Neural-network predictions for real and hypothetical materials

[ML-r2SCAN meta-GGA] Ag6HfY [Pmm2]: shear modulus μ = 33.1 GPa